Estimates, from a fitted model

Columns: ML-estimated characteristic Debye temperature [kelvin]; ML-estimated linear thermal expansivity [10⁻⁶/K]; ML-estimated formation enthalpy [eV/atom]; ML-estimated thermal conductivity κ [W/(m K)]; ML-estimated Young's modulus [GPa]
NdCo2As2 | 319, 16, -0.78, 12.6, 149
IrScCa$_{2}$O$_{6}$ | 496, 9, -2.7, 3.75, 174
CsBSO (Pnma, #62) | 158, 26, -1.8, 1.12, 17.6
Ge$_{0.05}$Hf$_{0.95}$P$_{1.58}$Se$_{0.39}$ | 368, 9, -1.1, 6.3, 174
SrAg$_{0.92}$Co$_{0.08}$As (P6$_{3}$/mmc, #194) | 228, 17, -0.80, 1.51, 80
Se0.9Li0.1 | 170, 30, -0.18, 0.87, 25.6
Ge0.68In0.32Te | 191, 16, -0.27, 0.89, 46.4
Fe$_{3}$TeAs$_{2}$P$_{2}$ | 433, 11, -0.33, 4.72, 198
Ir$_{0.882}$Rh$_{0.018}$Sb$_{0.84}$Se | 306, 7.5, -0.56, 7.1, 200
NiRu5 | 505, 7.6, 0.02, 65, 402
Al$_{5}$Sr$_{2}$HO$_{10}$ | 551, 10, -3.3, 2.66, 145
CeIr2.4Ga0.6 | 194, 9, -0.73, 2.74, 129
Ga$_{3}$ScC$_{3}$ | 602, 9, -0.22, 11.3, 279
Zr$_{5}$Rh$_{2}$Pb$_{4}$ | 250, 11, -0.59, 7.3, 141
LuSiPd$_{2}$ | 271, 13, -1.0, 11.4, 140
Ga2Ru2TeO13 | 333, 10, -1.2, 5.3, 79